Estimates for ideal, clean interfaces

compound; method; interfacial work of separation [J/m^2]
cubic YAg(111)/hexagonal WB2(0001) stack; ML-predicted r2SCAN+rVV10; 3.17
hexagonal SrP(10-10)/tetragonal BiOBr(001) stack; ML-predicted r2SCAN+rVV10; 0.62